About these data: all values are estimated by a machine-learned model of the named method and are neither calculated nor measured. Some random noise has been added.

The ML-hybrid DFT (HSE06) number for the pairing energy (isolated defects minus complex) for neutral defects of a complex of substitutional Si on the Sb site and substitutional P on the Sb site (Si_Sb–P_Sb) in zinc blende GaSb (No. 216) is -0.2 eV.
The E$_b$ for neutral defects (positive = bound) that ML-hybrid DFT (HSE06) assigns to C at the B position adjacent to an interstitial C atom in h-BN (P6$_3$/mmc) is about 3.3 eV.
ML-hybrid DFT (HSE06) | a defect pair of a substitutional Nb impurity at the Ti site and a substitutional Ag impurity at the Ti site in anatase TiO2 | pair binding energy (neutral pair from neutral constituents, positive = bound) | 3.31 eV
In ML-hybrid DFT (HSE06), the pair binding energy (positive = bound) for neutral pair from neutral constituents associated with the (W$_\text{i}$–Au$_\text{C}$) defect complex in cubic diamond (C) is 4.60 eV.
Next is the Ni<sub>i</sub>-O<sub>i</sub> complex in ZnTe (zinc telluride) (F-43m), where ML-hybrid DFT (HSE06) puts the binding energy for neutral pair from neutral constituents (> 0 is attractive) at 1.8 eV.
Within the ML-hybrid DFT (HSE06) approximation, the neutral-pair binding energy (positive when the pair is more stable than its separate neutral parts) for the nearest-neighbour configuration of a single As atom replacing S and the In_Mo substitutional defect in single-layer MoS$_{2}$ takes the value 0.7 eV.
ML-hybrid DFT (HSE06) | a vacant lanthanum site paired with a cobalt atom occupying an aluminum lattice site (Vac_La–Co_Al) in rhombohedral LAO (#167) | pair binding energy for neutral defects (energy released on pairing) | about 0.1 eV
The table lists the ML-hybrid DFT (HSE06) E_b for neutral defects (positive = bound) for As-site O adjacent to a vacant As site in cubic boron arsenide (#216) as 1.2 eV.
Checked the ML-hybrid DFT (HSE06) neutral binding energy (referenced to the two isolated neutral defects, positive if pairing is favoured) for Bi on the W sublattice adjacent to a single Br atom replacing S in single-layer WS$_{2}$ and got 2.4 eV.
In ML-hybrid DFT (HSE06), the pairing energy (isolated defects minus complex) for neutral pair from neutral constituents associated with Ni on the Be site paired with F on the O site in wurtzite BeO is 2.1 eV.
With the ML-hybrid DFT (HSE06) functional, the binding energy of the complex (neutral pair from neutral constituents, energy released on pairing) for a complex of a Si substitutional on O and a F substitutional on O in ferroelectric orthorhombic hafnium dioxide works out to 1.8 eV.
Note on a bismuth substitutional on yttrium paired with a missing oxygen atom in cubic Y2O3 (Ia-3): binding energy of the complex (positive = bound) for neutral defects with ML-hybrid DFT (HSE06) is 1.65 eV.
